Y4Hf4Sc2BiC8 (P2/m), C and Sc on each other's sites, charge: 0
functional: ML-r2SCAN
energy required to interchange two atoms on nearby lattice sites: 7.57 eV

CsScF4 (P-62m), F and Cs on each other's sites, charge: 0
functional: ML-r2SCAN
energy required to interchange two atoms on nearby lattice sites: 4.05 eV